Surrogate-model predictions

With ML-predicted r2SCAN+rVV10, we obtain for Al<sub>4</sub>CO<sub>4</sub>(110) covered by CaF<sub>2</sub>(111) a work per unit area to separate the interface into two free surfaces of 1.3 J/m².
Calculations on Cs<sub>2</sub>O(0001) covered by NdN(100) with ML-predicted r2SCAN+rVV10 yield a work per unit area to separate the interface into two free surfaces of 0.3 J/m².